Machine-learning estimates, not calculations

Compound; Theory; Remark; Work of separation [J m-2]
strontium(001) in contact with Ti-ended Ti2GaC(0001) (211 MAX type); estimated r2SCAN+rVV10; this method has passed no lab check, and failed one on pairs that react; 1.67
Pm-3m VIr3(100) on Pnnm CrB4(101); estimated r2SCAN+rVV10; -; 5.53
Fm-3m Rh(110) on Fm-3m BaO(100); estimated r2SCAN+rVV10; this method failed a lab check: work of separation; 1.84
lithium(111) (Im-3m)/Ca2PI(10-14) (R-3m) stack; estimated r2SCAN+rVV10; this method failed a lab check: work of separation; 0.62
Be(0001) on Re-ended ReB2(0001) (rhenium diboride structure); estimated r2SCAN+rVV10; this method has passed no lab check, and failed one on pairs that react; 4.99
calcium telluride (100) (Fm-3m)/zinc fluoride (100) (P42/mnm) stack; estimated r2SCAN+rVV10; -; 0.65
LuMg(110) (Pm-3m)/AuSn(0001) (P63/mmc) stack; estimated r2SCAN+rVV10; -; 3.04
chromium monoboride (111) (Cmcm)/PdHg(101) (P4/mmm) stack; estimated r2SCAN+rVV10; -; 2.47
Sr2ZnN2(001) (I4/mmm)/SrMg2N2(10-11) (P-3m1) stack; estimated r2SCAN+rVV10; -; 0.9
zirconium(0001) (P63/mmc)/iron(II,III) oxide (110) (Fd-3m) stack; estimated r2SCAN+rVV10; -; 3.85
P63/mmc Ti2InN(0001) on Pm-3m HoHg(110); estimated r2SCAN+rVV10; -; 3.15
germanium(110) (Fd-3m)/NaInSe2(10-14) (R-3m) stack; estimated r2SCAN+rVV10; -; 0.67